Machine-learning estimates, not calculations

{"compound": "wurtzite GaN", "space_group": "P63mc", "system": "Hf on Ga's site next to Nb on Ga's site", "method": "estimated HSE06", "binding energy (positive if they attract) (Hf_Ga(+1) + Nb_Ga(+2) → Hf_Ga–Nb_Ga(+3)) [eV]": -0.79}
{"compound": "α-Al2O3", "space_group": "R-3c", "system": "Ti on Al's site next to interstitial Co", "method": "ML-HSE06", "remark": "shallow levels aren't counted", "transition level above valence band (+3/+2) [eV]": 2.63}